| Crystal | Space group | System | Method | Remark | Result |
|---|---|---|---|---|---|
| a-Al2O3/W3Fe interface | - | - | ML-DFT-r2SCAN | a learned potential made the glass | unrelaxed work of separation 2.51 J/m² |
| Cd3Be4Si4B4O21 | P2_1, monoclinic | - | ML-DFT-r2SCAN | without LO-TO splitting | highest zone-center phonon frequency 1212 cm-1 |
| In0.125Ga0.875As/In0.5625Ga0.4375As0.625P0.375 on GaAs(110) | - | - | ML-HSE06+SOC | this method failed a lab check | hole barrier from the first layer into the second 0.03 eV |
| amorphous Sb13Te55Ag32 | - | - | ML-r2SCAN with HSE06's shift | a learned potential made the glass; this method failed a lab check | predicted Tauc gap 0.47 eV |
| GaN channel with an a-TaO2.14N0.24 dielectric | - | - | ML-r2SCAN with hybrid band edges | a learned potential made the glass; this method failed a lab check | electron barrier 1.03 eV |
| double-layer InBr3 | - | - | ML-r2SCAN+rVV10 | this method failed a lab check | work of separation 0.176 J/m² |
| β-(AlxGa1−x)2O3 (x = 0.125)/β-Al0.75In0.5Ga0.75O3 heterojunction, strained to β-In0.25Ga1.75O3 (−201) | - | - | an ML model of a dielectric-dependent hybrid+SOC | this method failed a lab check | electron barrier from the first layer into the second 0.16 eV |
| AlAs0.875Sb0.125/GaAs0.125P0.875 on AlP(001) | - | - | ML-HSE06+SOC | this method failed a lab check | electron barrier from the first layer into the second 0.57 eV |
| ZrTi4N | C2/c, monoclinic | - | ML-DFT-r2SCAN | - | predicted band gap 0.00 eV |
| Li4BRh3 | R-3m | (01-18) surface | ML-DFT-r2SCAN | - | work function 3.46 eV |
| InGe14Sb | F-43m, cubic | - | ML-r2SCAN, quasi-harmonic to first order | - | mean linear thermal expansion at 300 K by r2SCAN 6.8 10⁻⁶/K |
| AlSiSe3 | P-31m, trigonal | point defect As_{Se} | ML-r2SCAN+rVV10 with HSE06 band edges | further charges may be stable | transition level above valence band (0/-1) 1.03 eV |
| AlAs0.8125Sb0.1875/InAs0.1875P0.8125 on AlAs0.6875Sb0.3125(001) | - | - | ML-HSE06+SOC | this method failed a lab check | electron barrier from the first layer into the second -0.49 eV |
| glassy Al–Te–S (12 at.% Al, 43 at.% Te and 45 at.% S) | - | - | an ML model of a learned potential | - | density 4.19 g/cm³ |
| Pd3SnN | Pm-3m, cubic | (210) slab | ML-DFT-r2SCAN | - | surface energy 0.76 J/m2 |
| Cmmm Nb5B6(010) on Pm-3m TaIr3(110) | - | - | ML-r2SCAN+rVV10 | this method failed a lab check | work of separation 5.75 J/m² |